Machine-learning estimates, not calculations

## Cr3C2 (001)/CuAlS2 (101) interface
ML-estimated r2SCAN+rVV10 results
remark: this method failed a lab check: work of separation
work of separation (WoS): 2.1 J/m²

## Pb (111)/YbSi2 (11-20) interface
ML-estimated r2SCAN+rVV10 results
work of separation (WoS): 1.1 J/m²

## Fddd TiGe2(010) on F-43m ZnTe(110)
ML-estimated r2SCAN+rVV10 results
remark: this method failed a lab check: work of separation
work of separation (WoS): 0.7 J/m²

## cubic CuI (110)/Tb2O2Te (103) interface
ML-estimated r2SCAN+rVV10 results
work of separation (WoS): 0.6 J/m²